Neural-network predictions for possibly hypothetical materials (not first-principles results):

film of I4/mmm In(001) on P6_3/mmc PtSn(10-10) by ML-r2SCAN+rVV10 (remark: this method failed a lab check) => work of separation 1.46 J m-2
RuAl(110) on YVO4(110) (zircon structure) by ML-r2SCAN+rVV10 (remark: this method failed a lab check) => work of separation 1.10 J m-2